{"compound": "Fm-3m LiCl(100) on R-3c AlF3(01-12)", "method": "ML-r²SCAN+rVV10 with HSE06 band edges", "valence band lineup (LiCl measured from AlF3) [eV]": 4.36}
{"compound": "GaAs/Hg0.5Zn0.5Se heterojunction, pseudomorphic on InP(001)", "method": "ML-HSE06 with spin–orbit coupling", "remark": "this method failed a lab check", "valence band lineup (GaAs measured from Hg0.5Zn0.5Se) [eV]": 0.58}